Estimates, from a fitted model

Columns: ML-estimated elastic constant c12 [GPa]; ML-estimated modulus of rigidity [GPa]; ML-estimated Debye temperature Θ_D [K]; ML-estimated elastic modulus [GPa]
NbGeB<sub>2</sub>Ru<sub>4</sub>, 185 129 442 330
TiZnTeO<sub>6</sub>, 143 69 493 187
K<sub>0.99</sub>Rb<sub>0.01</sub>Br, 5.5 7.6 169 19.0
V<sub>0.3</sub>Al<sub>0.7</sub>SbO<sub>4</sub> (P4<sub>2</sub>/mnm, #136), 119 118 669 302
MoFeV, 140 91 450 248
Tm<sub>6</sub>Si<sub>6</sub>As<sub>4</sub>O<sub>31</sub>, 81 77 537 200
LaAgSe<sub>2</sub> (I-42d, #122), 47.0 23.6 212 61
Ta<sub>0.83</sub>Ti<sub>0.17</sub> (Im-3m, #229), 146 59 253 157
Mo<sub>3</sub>Sb<sub>5.45</sub>Te<sub>1.55</sub>, 73 62 282 154
La<sub>21</sub>Fe<sub>8</sub>Ag<sub>7</sub>O<sub>12</sub>, 41.8 28.3 215 77
NaCdF3, 39.3 22.9 326 58
Os2WS6, 49.5 48.7 277 117
CrMnPt, 102 79 333 200
Mg<sub>3</sub>Al<sub>2</sub>Ti<sub>0.05</sub>Si<sub>2.95</sub>O<sub>12</sub>, 111 95 800 240
Ho<sub>0.6</sub>Nd<sub>1.4</sub>Ti<sub>2</sub>O<sub>7</sub>, 126 86 507 226
Pr<sub>4</sub>CdRh, 38.7 18.1 167 50
Rh<sub>3</sub>O, 189 82 359 213
Ba<sub>3</sub>In<sub>2</sub>Si<sub>3</sub>O<sub>12</sub>, 72 57 434 145
Nb<sub>0.5</sub>Mg<sub>0.5</sub>B<sub>0.94</sub>, 83 128 693 305
Ta<sub>0.6</sub>Nb<sub>2.4</sub>Sn, 131 41.5 223 117
FeInPt<sub>2</sub>, 161 51 221 139
V<sub>0.89</sub>Cr<sub>0.11</sub>, 126 49.3 407 121
Rb3CdSb6P2, 13.6 10.6 158 26.9
Sr(PF<sub>6</sub>)<sub>2</sub> (P-4m2, #115), 9.6 10.9 260 26.7